Formula	Symmetry	Case	Theory	Remark	Result
HgF₂ (111) covered by Au (110)	-	-	ML-r²SCAN+rVV10	this method failed a lab check	interface separation energy 1.04 J/m^2
Ag (100) contact to SnSe monolayer	-	-	ML-r²SCAN+rVV10 with HSE06 band edges	this method failed a lab check	Schottky barrier height for electrons 0.58 eV
Fe₃MgNbTa	F-43m, No. 216	-	ML-DFT-r2SCAN	-	plasma energy 2.79 eV
(21-30) Co₄MnTh surface	P-6m2, No. 187	-	ML-DFT-r2SCAN	-	surface energy σ 1.94 J/m^2
Cd₂Ge	Fm-3m, No. 225	-	ML-DFT-r2SCAN	-	average linear thermal expansion coefficient at 300 K 18.9 ppm/°C
P2Te3	C2/m	(110) surface, from the bulk band edges	ML-DFT-HSE06	-	ionisation energy 4.97 eV
amorphous Ge11Te34Se55	-	-	ML-r²SCAN+rVV10	a learned potential made the glass	gravimetric density 4.82 g cm⁻³
CuOSi	P1, No. 1	-	ML-DFT-r2SCAN	-	E_form -1.41 eV atom⁻¹